Values estimated by a neural network for materials that may not exist.

Formula; Space group; Theory; Remark; Result
amorphous SiO2/HfO2 with an oxide layer of 75% Dy and 25% B; -; ML-r²SCAN; "a learned potential made the glass; this method failed a lab check; the HfO2 is largely crystalline"; shift in threshold voltage -0.31 V
La4Fe2Sn5 (1 1 0) surface; No. 12; ML-r²SCAN; -; work function 3.2 eV